{"formula": "Lu2Y2C3", "sg": "No. 5", "xc": "ML-r²SCAN+rVV10", "shear modulus [GPa]": 43.0}
{"formula": "Nb3In2", "sg": "No. 213", "xc": "ML-r2SCAN meta-GGA", "shear modulus [GPa]": 63}
{"formula": "Ra3In4O9", "sg": "No. 166", "xc": "ML-r2SCAN meta-GGA", "shear modulus [GPa]": 52}
{"formula": "PbP2PoS2", "sg": "No. 139", "xc": "ML-r²SCAN+rVV10", "shear modulus [GPa]": 19.6}